Surrogate-model predictions

With ML-estimated r2SCAN+rVV10, we obtain for Fm-3m silver(111) on Fm-3m erbium arsenide (100) a work of separation of 1.4 J/m². Calculations on Pm-3m ThRh₃(111) on Pnma strontium carbonate (001) with ML-estimated r2SCAN+rVV10 (remark: this method failed a lab check: work of separation) yield a work of separation of 1.1 J/m². Calculations on Fm-3m palladium(111) on Fdd2 platinum tetrafluoride (100) with ML-estimated r2SCAN+rVV10 (remark: this method failed a lab check: work of separation) yield a work of separation of 1.3 J/m². With ML-estimated r2SCAN+rVV10, we obtain for P-6m2 niobium nitride (10-11) on Cmm2 V₂MoO₈(010) (remark: this method failed a lab check: work of separation) a work of separation of 4.1 J/m². Calculations on Fm-3m Co(110) on P4/mbm Nb3Si2(110) with ML-estimated r2SCAN+rVV10 yield a work of separation of 5.1 J/m². Calculations on I4/mcm pentatungsten trisilicide (100) on P4/nmm zirconium silicon sulfide (001) with ML-estimated r2SCAN+rVV10 yield a work of separation of 1.5 J/m². Calculations on P4/mmm MnAl(001) on R-3m LaCuO2(01-12) with ML-estimated r2SCAN+rVV10 (remark: this method failed a lab check: work of separation) yield a work of separation of 1.7 J/m². With ML-estimated r2SCAN+rVV10, we obtain for P4₂/mnm ruthenium dioxide (110) on P-62m tantalum nitride (11-20) a work of separation of 1.4 J/m². Calculations on F-43m gallium phosphide (110) on F-43m DyNiSb(110) with ML-estimated r2SCAN+rVV10 yield a work of separation of 1.4 J/m². With ML-estimated r2SCAN+rVV10, we obtain for palladium(001) bonded to Si-terminated pentamolybdenum trisilicide (110) (remark: this method has passed no lab check, and failed one on pairs that react) a work of separation of 4.1 J/m². Calculations on P63/mmc Cr2AlC(0001) on C2/m Nb6C5(11-1) with ML-estimated r2SCAN+rVV10 yield a work of separation of 4.1 J/m². With ML-estimated r2SCAN+rVV10, we obtain for Fm-3m lead sulfide (111) on Fm-3m rubidium hexachloroplumbate (111) a work of separation of 0.5 J/m². With ML-estimated r2SCAN+rVV10, we obtain for P4₂/n Nb₃Si(100) on P4/nmm bismuth oxyfluoride (001) (remark: this method failed a lab check: work of separation) a work of separation of 1.4 J/m². With ML-estimated r2SCAN+rVV10, we obtain for Fm-3m AcH2(110) on Pnma Cr3C2(001) a work of separation of 1.5 J/m². With ML-estimated r2SCAN+rVV10, we obtain for Zn(0001) on RuB2(210) (ruthenium diboride structure) (remark: this method has passed no lab check, and failed one on pairs that react) a work of separation of 2.3 J/m². Calculations on Fm-3m Cu(110) on P63/mmc Cd(10-11) with ML-estimated r2SCAN+rVV10 yield a work of separation of 2.4 J/m². With ML-estimated r2SCAN+rVV10, we obtain for Fm-3m lead telluride (100) on P-3m1 zirconium disulfide (0001) a work of separation of 0.4 J/m². With ML-estimated r2SCAN+rVV10, we obtain for P-3m1 tantalum hemicarbide (01-11) on Fm-3m niobium nitride (100) a work of separation of 2.9 J/m². With ML-estimated r2SCAN+rVV10, we obtain for Cmcm HfGe2(010) on P-31c Ti6O(10-10) a work of separation of 3.6 J/m². With ML-estimated r2SCAN+rVV10, we obtain for P-3m1 SrMg₂As₂(10-11) on Immm K₂PtS₂(011) a work of separation of 0.4 J/m². With ML-estimated r2SCAN+rVV10, we obtain for Cmcm tantalum monoboride (001) on I4/mcm ditantalum silicide (112) a work of separation of 5 J/m². Calculations on Pm-3m TiRe(100) on I-42d CuAlSe2(110) with ML-estimated r2SCAN+rVV10 (remark: this method failed a lab check: work of separation) yield a work of separation of 2.5 J/m². With ML-estimated r2SCAN+rVV10, we obtain for Fm-3m thorium mononitride (100) on Pnma calcium zirconate (100) (remark: this method failed a lab check: work of separation) a work of separation of 1.3 J/m². With ML-estimated r2SCAN+rVV10, we obtain for Fm-3m Pb(100) on Immm Li2PdO2(001) (remark: this method failed a lab check: work of separation) a work of separation of 0.4 J/m². With ML-estimated r2SCAN+rVV10, we obtain for Fm-3m SrO(100) on Cmcm InBr(010) a work of separation of 0.4 J/m². Calculations on Pm-3n Nb₃Au(100) on P6/mmm BaAg₅(11-21) with ML-estimated r2SCAN+rVV10 yield a work of separation of 2.7 J/m². Calculations on R-3m PdCoO₂(0001) on Pnma bismuth trifluoride (101) with ML-estimated r2SCAN+rVV10 (remark: this method failed a lab check: work of separation) yield a work of separation of 1.3 J/m². Calculations on Pnnm calcium chloride (110) on Pm-3m Sr₃BiN(110) with ML-estimated r2SCAN+rVV10 yield a work of separation of 0.4 J/m². Calculations on F-43m zinc selenide (100) on P-43m copper niobium selenide (100) with ML-estimated r2SCAN+rVV10 yield a work of separation of 0.9 J/m². With ML-estimated r2SCAN+rVV10, we obtain for CuZn(110) on SiC(10−10) (4H structure) (remark: this method failed its lab check) a work of separation of 2.6 J/m². Calculations on Pm-3m TbMg(110) on F-43m gallium nitride (110) with ML-estimated r2SCAN+rVV10 (remark: this method failed a lab check: work of separation) yield a work of separation of 2.7 J/m². Calculations on I-42d cadmium silicon arsenide (110) on Fm-3m lutetium nitride (100) with ML-estimated r2SCAN+rVV10 yield a work of separation of 0.7 J/m².